Q: What does ML-r2SCAN+rVV10 with HSE06 band edges give for the Ti₅Se₄ (100)/TlBr (110) contact (remark: this method failed a lab check)?
A: The electron injection barrier is -0.29 eV.

Q: What does ML-r2SCAN+rVV10 with HSE06 band edges give for Fm-3m LaH2(111) on Pmc21 AlInN2(110) [wurtzite (10-10)] (remark: this method failed a lab check)?
A: The electron injection barrier is 0.23 eV.

Q: What does ML-r2SCAN+rVV10 with HSE06 band edges give for the LaMg (110)/Al₂Ge₂O₇ (100) contact (remark: this method failed a lab check)?
A: The electron injection barrier is 0.73 eV.

Q: What does ML-r2SCAN+rVV10 with HSE06 band edges give for the NbAu₂ (11-20)/tetragonal GeO₂ (100) contact (remark: this method failed a lab check)?
A: The electron injection barrier is 0.26 eV.

Task: estimate the ML-r2SCAN+rVV10 with HSE06 band edges result for the tetragonal MoO₂ (101)/TiO₂ (101) [I4₁/amd] contact (remark: this method failed a lab check).
Answer: electron injection barrier 0.19 eV

Q: What does ML-r2SCAN+rVV10 with HSE06 band edges give for Fm-3m YH2(110) on P21/c HfO2(11-1) (remark: this method failed a lab check)?
A: The electron injection barrier is 0.83 eV.

Task: estimate the ML-r2SCAN+rVV10 with HSE06 band edges result for the SrAg₅ (0001)/MgNb₂O₆ (100) contact, coincidence cell 2 (remark: this method failed a lab check).
Answer: electron injection barrier 0.80 eV

Task: estimate the ML-r2SCAN+rVV10 with HSE06 band edges result for the Ir₂Si (100)/PbS (111) contact (remark: this method failed a lab check).
Answer: electron injection barrier -0.01 eV

Q: What does ML-r2SCAN+rVV10 with HSE06 band edges give for the V₂AlC (0001)/SnO₂ (100) contact (remark: this method failed a lab check)?
A: The electron injection barrier is -0.52 eV.

Q: What does ML-r2SCAN+rVV10 with HSE06 band edges give for the NbSb₂ (001)/YOF (01-12) contact (remark: this method failed a lab check)?
A: The electron injection barrier is 1.89 eV.

Q: What does ML-r2SCAN+rVV10 with HSE06 band edges give for the TmIn₃ (110)/BeO (10-10) contact (remark: this method failed a lab check; 4f levels left out)?
A: The electron injection barrier is 4.24 eV.

Task: estimate the ML-r2SCAN+rVV10 with HSE06 band edges result for the Mo₃Ga (100)/Th₂N₂Te (103) contact (remark: this method failed a lab check).
Answer: electron injection barrier 0.85 eV